Task: estimate the ML-r2SCAN result for YB<sub>12</sub> in contact with CdSe(000-1).
Answer: interfacial energy σ 1.29 J/m^2

Task: estimate the ML-HSE06 result for Nb<sub>3</sub>WSe<sub>8</sub> (space group No. 160).
Answer: estimated band gap 0.00 eV